Output of a DFT surrogate.

Within ML-r2SCAN, In<sub>5</sub>Ge<sub>5</sub>Te<sub>6</sub>S<sub>4</sub> (Pm) is found to have a shear modulus of 13 GPa. Within ML-r2SCAN, PdTi2O5 (Cmcm) is found to have a shear modulus of 49 GPa. Within ML-r2SCAN, Ta<sub>6</sub>Mo<sub>4</sub>AsP (P4<sub>1</sub>32) is found to have a shear modulus of 107 GPa. the strontium molybdenum oxide SrMo<sub>2</sub>O<sub>4</sub> (P4<sub>2</sub>/mmc) was studied in ML-r2SCAN, where its shear modulus equals 61 GPa.